Rough figures, taken from calculations and perturbed at random

At the approximate HSE06 level, interstitial Hf in the +2 charge state in rock-salt MgO (unpaired electrons: 2) (remark: If the spin changes on the way, to 0 unpaired electrons, the barrier in r2SCAN could be as low as 0.82 eV; If the spin changes on the way, to 0 unpaired electrons, the barrier in HSE06 could be as low as 0.78 eV) shows an energy barrier for diffusion (excluding formation) (in all three dimensions) of 2.22 eV.
According to approximate r2SCAN, the +1 state of Ga_int in ZnS (zinc-blende) has a rate-limiting migration barrier (in all three dimensions) of 0.75 eV.
At the approximate r2SCAN level, mobile interstitial Hf with charge +4 in α-quartz SiO2 (remark: r2SCAN's barrier changed by +0.37 eV from the smaller supercell to the larger, so it may not be converged in the cell's size) shows a migration barrier (along [0 0 1]) of 1.32 eV.
According to approximate HSE06, interstitial Mo in charge state +2 in litharge-type SnO (unpaired electrons: 2) (remark: The search reached its limit of time before it had tried every likely hop, so a lower path is likelier than usual) has a hopping barrier for long-range diffusion (within the (0 0 1) plane) of 1.81 eV.
According to approximate r2SCAN, interstitial Br diffusion in GaN (P63mc) (wurtzite, charge +1) (remark: In r2SCAN a form with the displaced host atom further from the guest, or the host further rearranged, lies up to 0.2 eV below the lowest compact form) has a migration barrier (within the (0 0 1) plane) of 0.58 eV.
According to approximate HSE06, mobile interstitial Co, q = 0 in rhombohedral LaAlO3 (unpaired electrons: 1) has a hopping barrier for long-range diffusion (in all three dimensions) of 1.14 eV.
According to approximate r2SCAN, indium migration by the interstitial mechanism in Y3Al5O12 (Ia-3d) (garnet, charge +3) has a kinetic barrier to long-range diffusion (in all three dimensions) of 1.55 eV.
At the approximate HSE06 level, P migration by the interstitial mechanism in BN (P63/mmc) (hexagonal, charge +1, unpaired electrons: 2) shows a migration barrier (within the (0 0 1) plane) of 0.03 eV.
According to approximate HSE06, K in interstitial configuration carrying total charge +1 in Si3N4 (β-phase) has a hopping barrier for long-range diffusion (along [0 0 1]) of 0.53 eV.
According to approximate r2SCAN, Cl_i with charge -1 in Cu2O (cuprite) (remark: The lowest form's or the saddle's largest moves, in the smaller cell and then in HSE06, add up to over 0.8 Å, so HSE06's value is less sure) has an activation energy for migration (in all three dimensions) of 0.72 eV.
At the approximate r2SCAN level, La_Ti–V_Ti pair carrying total charge -5 in rutile TiO2 (remark: The guest and the vacancy have formal charges of one sign, so they may repel, and be kept together only by the definition) shows an energy barrier for diffusion (excluding formation) (in all three dimensions) of 2.75 eV.
According to approximate HSE06, C interstitial in charge state -2 in AlN (P63mc) (wurtzite) (remark: In r2SCAN a form with the displaced host atom further from the guest, or the host further rearranged, lies up to 0.1 eV below the lowest compact form) has a long-range migration barrier (in all three dimensions) of 1.39 eV.
At the approximate HSE06 level, Ag(i) in charge state +1 in C (Fd-3m) (diamond-cubic) shows a migration barrier (in all three dimensions) of 3.58 eV.
At the approximate HSE06 level, the +2 state of the interstitial Mn atom in WSe2 (P63/mmc) (bulk 2H, unpaired electrons: 5) shows a rate-limiting migration barrier (within the (0 0 1) plane) of 1.15 eV.
At the approximate r2SCAN level, interstitial Si [0] in GaSb (zinc-blende) shows a migration barrier (in all three dimensions) of 0.52 eV.
According to approximate HSE06, Ag migration by the interstitial mechanism in InP (F-43m) (zinc-blende, charge +1) has a migration barrier (in all three dimensions) of 0.69 eV.